## orthorhombic BaMg(O2)2 (space group #74), point defect Mg_i, in the growth that favours it most
ML-r²SCAN with HSE06 band edges results
remark: further charges may be stable
formation energy (EF = Eg/2): 2.8 eV

## FeAs2(101)/SnO2(110)
ML-r²SCAN+rVV10 results
remark: this method failed a lab check
work of separation W_sep: 1.4 J m⁻²

## amorphous AlSiLaON (21.1 at.% Al, 11.7 at.% Si, 6.2 at.% La, 54.3 at.% O and 6.7 at.% N)
an ML model of a learned potential results
density: 3.5 g cm⁻³

## monoclinic Cd4SbPI2 (space group #7)
ML-r²SCAN+rVV10 results
modulus of elasticity in shear: 10 GPa

## rhombohedral Tl2CaS2 (space group #166)
ML-DFT (r2SCAN) results
effective mass of holes: 0.4 m_e

## cubic Mg2Ge3O8 (space group #212), point defect V_Mg^×, Mg-rich
ML-DFT (r2SCAN) results
defect formation energy: 9.9 eV

## tetragonal Sr2PtGa3Ge4 (space group #115)
ML-DFT (r2SCAN) results
enthalpy of formation: -0.5 eV/atom

## orthorhombic La4Au3Ac (space group #25)
ML-DFT (r2SCAN) results
predicted VBM–CBM gap: 0.0 eV

## Be2PdSe2S (space group P-4m2), neutral Pd vacancy, Pd-rich
ML-DFT (r2SCAN) results
defect formation energy: 1.3 eV

## monoclinic Zr3ScCuNi2(001) surface (space group #14)
ML-DFT (r2SCAN) results
surface energy σ: 1.7 J m⁻²

## GaTe monolayer in contact with ZrC(100)
ML-r²SCAN+rVV10 results
unrelaxed work of separation W_sep: 0.4 J m⁻²

## amorphous scandium yttrium silicon oxide (Y/(Sc+Y+Si) = 0.37, Si/(Sc+Y+Si) = 0.17)
an ML model of a learned potential results
density: 4.2 g cm⁻³

## cubic BaPt6P2 (space group #205)
ML-DFT (r2SCAN) results
modulus of elasticity in shear: 46 GPa

## CuHg2GaS4 (space group I-4)
ML-DFT (r2SCAN) results
static dielectric constant κ: 18

## monoclinic Ni2Pt2Ag3 (space group #12)
ML-DFT (r2SCAN) results
predicted VBM–CBM gap: 0.0 eV

## CsCdScF6 (space group Imma)
ML-DFT (r2SCAN) results
high-frequency dielectric constant: 2.2

## amorphous SiC1.439 (2.449 g/cc)
ML-r²SCAN+rVV10 results
remark: a learned potential made the glass
formation energy per atom (E_form): 0.4 eV/atom

## triclinic TlScCr2O8·2H2O(100) surface (space group #2), from the bulk band edges
ML-DFT (r2SCAN) results
valence band maximum below the vacuum level: 7.3 eV

## amorphous Sb11Ge6Se64Te19
an ML model of a learned potential results
density: 4.8 g cm⁻³

## orthorhombic Ca5Ga2Sb6 (space group #55), point defect S_Sb, in the growth that favours it most
ML-r²SCAN+rVV10 with HSE06 band edges results
remark: further charges may be stable
formation energy (EF = Eg/2): 1.3 eV

## tetragonal Ru3AuAl4 (space group #123)
ML-DFT (r2SCAN) results
bulk modulus K: 202 GPa

## amorphous Zr59Ge29Nb12 oxide
ML-r²SCAN+rVV10 results
remark: a learned potential made the glass
density: 5.0 g cm⁻³

## amorphous Al84Ta12La4 oxide
ML-r²SCAN+rVV10 results
remark: a learned potential made the glass
Young's modulus E: 146 GPa

## monoclinic CuGaSeS (space group #9), point defect Cu_Ga
ML-r²SCAN with HSE06 band edges results
remark: further charges may be stable
(0/-) charge transition level above the VBM: 0.4 eV